Learned estimates of DFT results for known or invented materials (not first-principles results).

[ML-HSE06 + SOC] Al0.8125In0.1875Sb/Ga0.1875In0.8125As heterojunction, strained to GaAs0.375Sb0.625 (001) (remark: this method failed a lab check): electron barrier from the first layer into the second = -1.05 eV
[ML-HSE06 + SOC] Ga0.75Al0.25As/GaAs heterojunction, strained to In0.25Ga0.75As (001) (remark: this method failed a lab check): electron barrier from the first layer into the second = -0.19 eV
[ML-HSE06 + SOC] Ge/In0.3125Ga0.6875P0.9375Sb0.0625 heterojunction, strained to Si0.75Ge0.25 (001) (remark: this method failed a lab check): electron barrier from the first layer into the second = 0.08 eV
[ML-HSE06 + SOC] In0.0625Ga0.9375As0.625P0.375/AlP0.125As0.875 heterojunction, strained to InP (001) (remark: this method failed a lab check): electron barrier from the first layer into the second = 0.19 eV
[ML-HSE06 + SOC] Al0.5Ga0.5As0.4375Sb0.5625/Al0.0625In0.9375P heterojunction, strained to InP (001) (remark: this method failed a lab check): electron barrier from the first layer into the second = -0.62 eV
[ML-HSE06 + SOC] In0.9375Al0.0625As0.5P0.5/In0.0625Al0.4375Ga0.5As0.5Sb0.5 heterojunction, strained to InP (001) (remark: this method failed a lab check): electron barrier from the first layer into the second = 0.74 eV
[ML-HSE06 + SOC] In0.3125Ga0.6875As0.75Sb0.25/InP0.5625As0.4375 heterojunction, strained to InP (110) (remark: this method failed a lab check): electron barrier from the first layer into the second = 0.00 eV
[ML-HSE06 + SOC] In0.1875Al0.8125As0.0625P0.9375/Al0.375In0.625P heterojunction, strained to GaAs (001) (remark: this method failed a lab check): electron barrier from the first layer into the second = 0.38 eV
[ML-HSE06 + SOC] CdSe0.1875S0.8125/Hg0.25Zn0.375Cd0.1875Mg0.1875Se heterojunction, strained to InP (001) (remark: this method failed a lab check): electron barrier from the first layer into the second = 0.00 eV
[ML-HSE06 + SOC] In0.4375Ga0.5625As0.0625P0.9375/GaSb0.25As0.75 heterojunction, strained to AlP0.75Sb0.25 (001) (remark: this method failed a lab check): electron barrier from the first layer into the second = -0.14 eV
[ML-HSE06 + SOC] Ga0.5In0.5Sb/InAs heterojunction, strained to InAs (001) (remark: this method failed a lab check): electron barrier from the first layer into the second = -0.81 eV
[ML-HSE06 + SOC] GaN/In0.0625Al0.1875Ga0.75N heterojunction, strained to AlN (0001) (remark: this method failed a lab check): electron barrier from the first layer into the second = -0.01 eV
[ML-HSE06 + SOC] Ga0.75Al0.25N/Zn0.875Cd0.125O heterojunction, strained to ZnO (0001) (remark: this method failed a lab check): electron barrier from the first layer into the second = -0.91 eV
[ML-HSE06 + SOC] In0.3125Ga0.6875As0.75Sb0.25/In0.25Al0.0625Ga0.6875As heterojunction, strained to GaAs (001) (remark: this method failed a lab check): electron barrier from the first layer into the second = 0.02 eV
[ML-HSE06 + SOC] InP/Al0.3125In0.6875As heterojunction, strained to MgTe (110) (remark: this method failed a lab check): electron barrier from the first layer into the second = -0.02 eV
[ML-HSE06 + SOC] Ge/Si0.5625Ge0.4375 on Si(001) (remark: this method failed a lab check): electron barrier from the first layer into the second = -0.25 eV
[ML-HSE06 + SOC] InAs/In0.25Ga0.75As0.3125Sb0.6875 heterojunction, strained to AlAs0.375Sb0.625 (110) (remark: this method failed a lab check): electron barrier from the first layer into the second = 0.57 eV
[ML-HSE06 + SOC] Cd0.9375Zn0.0625Se/Mg0.625Zn0.375Te heterojunction, strained to Zn0.125Cd0.875Se (001) (remark: this method failed a lab check): electron barrier from the first layer into the second = 1.54 eV
[ML-HSE06 + SOC] In0.3125Al0.6875As0.8125Sb0.1875/AlSb0.4375As0.5625 heterojunction, strained to AlAs (001) (remark: this method failed a lab check): electron barrier from the first layer into the second = -0.13 eV
[ML-HSE06 + SOC] AlSb/Al0.8125In0.1875Sb heterojunction, strained to In0.9375Al0.0625As (001) (remark: this method failed a lab check): electron barrier from the first layer into the second = -0.02 eV
[ML-HSE06 + SOC] Ga0.125In0.875As/AlP heterojunction, strained to InSb (001) (remark: this method failed a lab check): electron barrier from the first layer into the second = 0.45 eV
[ML-HSE06 + SOC] Ga0.1875In0.8125As/In0.5Al0.5As0.875P0.125 heterojunction, strained to GaAs (001) (remark: this method failed a lab check): electron barrier from the first layer into the second = 0.74 eV
[ML-HSE06 + SOC] In0.1875Al0.8125As0.4375Sb0.5625/CdSe0.3125S0.6875 heterojunction, strained to InAs (001) (remark: this method failed a lab check): electron barrier from the first layer into the second = -1.04 eV
[ML-HSE06 + SOC] Al0.25Ga0.75As0.25Sb0.75/In0.0625Al0.9375P0.125Sb0.875 heterojunction, strained to GaSb (001) (remark: this method failed a lab check): electron barrier from the first layer into the second = 0.42 eV